Estimates for ideal, clean interfaces

According to ML-predicted r2SCAN+rVV10, a film of Bi2Ru2O7(111) (Fd-3m) on Co2B(110) (I4/mcm) has a work of separation of 2.91 J/m².
At the ML-predicted r2SCAN+rVV10 level, a film of Ti5Si3(10-11) (P63/mcm) on W2B(101) (I4/mcm) shows a work of separation of 5.27 J/m².
According to ML-predicted r2SCAN+rVV10, a film of LuVO4(100) (I41/amd) on Pd3P2S8(0001) (P-3m1) has a work of separation of 0.19 J/m².
According to ML-predicted r2SCAN+rVV10, a film of NdPdBi(100) (F-43m) on MgWO4(010) (P2/c) has a work of separation of 0.99 J/m².
According to ML-predicted r2SCAN+rVV10, a film of InF3(0001) (R-3c) on RhF3(0001) (R-3c) has a work of separation of 2.36 J/m².
At the ML-predicted r2SCAN+rVV10 level, Pm-3n Nb3Te(111) on Fm-3m NiSi2(111) shows a work of separation of 3.37 J/m².
At the ML-predicted r2SCAN+rVV10 level, a film of NdCd(111) (Pm-3m) on La2O3(0001) (P-3m1) (remark: this method failed a lab check: work of separation) shows a work of separation of 1.24 J/m².
At the ML-predicted r2SCAN+rVV10 level, a film of Pt2Si(100) (I4/mmm) on RbO(011) (Immm) (remark: this method failed a lab check: work of separation) shows a work of separation of 0.6 J/m².
At the ML-predicted r2SCAN+rVV10 level, a film of Gd2BiO2(001) (I4/mmm) on Mo3Si(100) (Pm-3n) shows a work of separation of 2.93 J/m².
At the ML-predicted r2SCAN+rVV10 level, a film of Ni3Sn4(100) (C2/m) on ZrSi(111) (Cmcm) shows a work of separation of 3.05 J/m².
At the ML-predicted r2SCAN+rVV10 level, P42/mnm RuO2(101) on P6/mmm SrPd5(10-10) shows a work of separation of 2.17 J/m².
At the ML-predicted r2SCAN+rVV10 level, a film of PaN(100) (Fm-3m) on ScSe(100) (Fm-3m) shows a work of separation of 1.2 J/m².
At the ML-predicted r2SCAN+rVV10 level, Fm-3m ZrO2(111) on R-3m KLaO2(0001) shows a work of separation of 0.36 J/m².
According to ML-predicted r2SCAN+rVV10, a film of PtSi(011) (Pnma) on PdTe(10-10) (P63/mmc) has a work of separation of 1.58 J/m².
At the ML-predicted r2SCAN+rVV10 level, a film of ThNi2(10-11) (P6/mmm) on PtTe2(0001) (P-3m1) shows a work of separation of 1.68 J/m².
At the ML-predicted r2SCAN+rVV10 level, Pbam Y4C5(100) on Cmc21 HfGeTe4(010) (remark: this method failed a lab check: work of separation) shows a work of separation of 1.02 J/m².
According to ML-predicted r2SCAN+rVV10, a film of PdSb2(110) (Pa-3) on SrPd2(110) (Fd-3m) has a work of separation of 2.25 J/m².
At the ML-predicted r2SCAN+rVV10 level, a film of WS2(0001) (P63/mmc) on CaIr2P2(0001) (P3221) shows a work of separation of 0.64 J/m².
At the ML-predicted r2SCAN+rVV10 level, a film of CuS2(100) (Pa-3) on BaSnO3(100) (Pm-3m) (remark: this method failed a lab check: work of separation) shows a work of separation of 0.73 J/m².
According to ML-predicted r2SCAN+rVV10, Fm-3m Na2O(110) on P42/mnm SnO2(110) has a work of separation of 1.43 J/m².
According to ML-predicted r2SCAN+rVV10, a film of HfO2(101) (P42/nmc) on CoO(100) (Fm-3m) has a work of separation of 1.39 J/m².
According to ML-predicted r2SCAN+rVV10, a film of Co2MnSi(111) (Fm-3m) on TiAl(110) (P4/mmm) has a work of separation of 4.13 J/m².
According to ML-predicted r2SCAN+rVV10, I-4 Ni3P(110) on P-3m1 CaMg2As2(0001) (remark: this method failed a lab check: work of separation) has a work of separation of 1.33 J/m².
At the ML-predicted r2SCAN+rVV10 level, Ag(111) deposited on Li-terminated γ-LiAlO2-structured LiAlO2(101) (remark: this method failed a lab check: a work of adhesion's change between two substrates) shows a work of separation of 0.52 J/m².